hexagonal Ce3BeCrO7 (P63) by ML-DFT-r2SCAN -> density ρ 6.40 g/cm^3
monoclinic FrLi3O2 (C2/m) by ML-r²SCAN + spin-orbit coupling -> spin-splitting strength α in the conduction band 0.0000 eV Å
Mo3B (Cmcm) by ML-DFT-r2SCAN -> luminous transmittance T_lum for a 10 nm thin film 14.8 %
triclinic LiCo(SeO4)F (P-1), at 300 K by ML-r²SCAN+U -> 4ph percentage of the scattering rate of heat-carrying modes 14.5